Er2TiSn2Te2S13 (P21/m), (102) surface; ML-r²SCAN+rVV10; surface energy 0.40 J/m²
AgScO2 (P2/c), (120) surface; ML-r2SCAN; surface energy 0.94 J/m²
tetragonal Sr₃La₃GaPd₃₉ (P4₂/mmc), (100) surface plane; ML-r2SCAN; surface energy 1.41 J/m²
monoclinic CaAg₂Ga₄ (C2/m), (001) surface plane; ML-r2SCAN; surface energy 0.76 J/m²
orthorhombic Sr₃Ca₂Zn₅O₁₀ (Pna2₁), (100) surface plane; ML-r2SCAN; surface energy 1.09 J/m²
cubic Hf₅Zr₄NbC₄N₂ (Pm3̄m), (100) surface plane; ML-r2SCAN; surface energy 1.80 J/m²
orthorhombic MnPd₂Cu₃ (Fddd), (111) surface plane; ML-r2SCAN; surface energy 1.71 J/m²
rhombohedral La₇AsBr₁₂ (R3̄), (101̄4) surface plane; ML-r²SCAN+rVV10; surface energy 0.32 J/m²
monoclinic CdFe₄V₂O₁₂ (Cm), (512̄) surface plane; ML-r²SCAN+U+rVV10; surface energy 0.99 J/m²
cubic TiNi₄W (F4̄3m), (110) surface plane; ML-r2SCAN; surface energy 2.65 J/m²
monoclinic Fe₅CoP₆ (P2/m), (010) surface plane; ML-r2SCAN; surface energy 1.72 J/m²
Hf3Au4Sn4 (I-42m), (100) surface; ML-r2SCAN; surface energy 1.39 J/m²
FeOsSe (F-43m), (110) surface; ML-r²SCAN+rVV10; surface energy 0.97 J/m²
tetragonal SrFe₂AsP (I4mm), (100) surface plane; ML-r²SCAN+rVV10; surface energy 1.23 J/m²
orthorhombic Cu₂AsSe₃ (Fdd2), (132) surface plane; ML-r²SCAN+rVV10; surface energy 0.41 J/m²
orthorhombic Ti₄LaN₆ (Cmcm), (130) surface plane; ML-r2SCAN; surface energy 1.24 J/m²